Provenance: each value below was estimated by a machine-learned model emulating the named method, and none was calculated or measured. Some random noise has been added.

Going by ML-estimated DFT-r2SCAN, the impurity-modified work of separation for Ir(111) on La₂O₃(0001) (A-type sesquioxide structure) with 7.5e14 C atoms per square centimetre where the two meet (remark: not checked against measurements) should be 1.4 J/m^2.
For a system consisting of an interface holding 2.0 N atoms per square nanometre between Ir(111) and Ta₂O₅(111) (B-type pentoxide structure) (remark: not checked against measurements), the ML-estimated DFT-r2SCAN work of separation (relaxed, with the impurity staying on whichever surface gives the lower energy) is about 0.6 J/m^2.
In this work, the relaxed work of separation (cost per unit area of detaching the film, with the impurity on the more favourable face) for CeO₂(111) (fluorite structure) covered first with S at a dose of 1.0e15 cm^-2 and then with Pt(111) (remark: not checked against measurements) at the ML-estimated DFT-r2SCAN level is about 0.3 J/m^2.
In the case of Al₃Sc(111)/TaN(001) (rock salt structure) with an amount of Cl equivalent to 0.55 ML between film and substrate (remark: this method has passed no lab check, and failed one on pairs that react), the work of separation from ML-estimated r2SCAN+rVV10 is about 1.1 J/m^2.
Modelling Ag(111) deposited over 8.1e14 atoms/cm² of F on Si₂N₂O(010) (sinoite structure) (remark: not checked against measurements) with ML-estimated DFT-r2SCAN, one finds that the relaxed work of separation is about 1.4 J/m^2.
Here the relaxed separation energy per unit area for the TiAl(101)-on-Al-terminated V₂AlC(0001) (211 MAX structure) interface carrying 0.43 ML of F (remark: not checked against measurements) is given by ML-estimated DFT-r2SCAN as about 0.82 J/m^2.
Within the ML-estimated DFT-r2SCAN approximation, the interfacial work of separation (both surfaces relaxed, impurity retained by the one that binds it more strongly) for an overlayer of Ir(001) on ZrSiO₄(100) (zircon structure) with C at a coverage of 0.31 ML at the buried interface (remark: not checked against measurements) takes the value about 0.38 J/m^2.
Going by ML-estimated DFT-r2SCAN, the interfacial work of separation (both surfaces relaxed, impurity retained by the one that binds it more strongly) for the TiAl(101)/Hf-terminated SrHfO₃(101) (orthorhombic perovskite structure) interface after the addition of O at 12.8 atoms per nm² (remark: not checked against measurements) should be 1.4 J/m^2.
Within ML-estimated r2SCAN+rVV10, the relaxed separation work for Au(001)/B-terminated NbB₂(0001) (aluminium diboride structure) with 7.0 atoms/nm² of H between film and substrate (remark: this method has passed no lab check, and failed one on pairs that react) comes to 1.4 J/m^2.
